# Output of a DFT surrogate for known or invented materials

We ran ML-DFT-HSE06 on a vacancy on the As sublattice in As₄CdMgSn₂ in I4̄, tetragonal (remark: further charges may be stable) and found that its (0/-) thermodynamic transition level above the valence band edge is 0.58 eV.

When Mn on Se's site in Cu6SnWSe8 in F-43m is calculated with ML-r²SCAN with HSE06 band edges (remark: further charges may be stable), the (0/-) thermodynamic transition level above the valence band edge is 0.87 eV.

We ran ML-r²SCAN with HSE06 band edges on an O-on-F substitution in AlF₃ in R3̄c, rhombohedral (remark: further charges may be stable) and found that its (0/-) thermodynamic transition level above the valence band edge is 5.36 eV.

We ran ML-DD-RSH-CAM on a vacancy on the O sublattice in CaO₉Si₄ in P321, trigonal (remark: further charges may be stable) and found that its (0/-) thermodynamic transition level above the valence band edge is 7.92 eV.